Values estimated by a neural network for materials that may not exist (not calculations)

P-3m1 Ni2In3(0001) on R3m MoS2(0001) | ML-r2SCAN+rVV10 (remark: this method failed a lab check) | W_sep: 0.64 J/m2